hexagonal GaS(0001) covered by orthorhombic PdSi(101) by ML-r2SCAN+rVV10 with HSE06 band edges (remark: this method failed a lab check) → hole injection barrier 1.82 eV
Bi3O7P [Imm2, orthorhombic] by ML-r2SCAN → predicted E_g (direct) 3.32 eV
MnP2Se [Pm, monoclinic] by ML-r2SCAN+rVV10 → reflectance at 450 nm 38.3 %
ZrCu2PuO2S2 [P4mm] by ML-r2SCAN shifted to the HSE06 gap → birefringence in the long-wavelength limit 0.184
MgCrO4 (magnesium chromate(VI)) [Cmcm, orthorhombic] by ML-r2SCAN → vibrational free energy at 200 K 73.2 meV/atom
AsP2O7 [P1, triclinic] by ML-r2SCAN → effective longitudinal optical phonon frequency 69.4 meV
Tc3Cr12TiEu4P20 [R-3, rhombohedral] by ML-r2SCAN → energy of the lowest non-ferromagnetic order relative to the ferromagnetic state -38 meV per magnetic atom
C18H17ClFPOS [P2_1, monoclinic] by ML-r2SCAN+rVV10 → m_dh* 9.9 m_0
CdGaNd [P6_3/mmc, hexagonal] by ML-r2SCAN → elastic anisotropy (universal index) 0.41
InSiSe3 [P-31m], Se vacancy, in the growth that favours it most by ML-r2SCAN+rVV10 with HSE06 band edges (remark: further charges may be stable) → formation energy in the +1 charge state with the Fermi level at the valence band maximum 0.98 eV
FeTe5Sb [P4/mmm, tetragonal] by ML-r2SCAN → V/N 29.6 A^3/atom
NpYRu2N6 [R-3, rhombohedral] by ML-r2SCAN shifted to the HSE06 gap → photon energy hν at the 1 per micron onset of direct absorption 1.28 eV